amorphous Si32Ta29Ge21Nb18 oxide by ML-r²SCAN with HSE06's shift (remark: a learned potential made the glass; this method failed a lab check) → index of refraction at 633 nm 1.80
a-Nb0.85Mg0.1Al0.05O2.3 by ML-r²SCAN with HSE06's shift (remark: a learned potential made the glass; this method failed a lab check) → index of refraction at 633 nm 2.10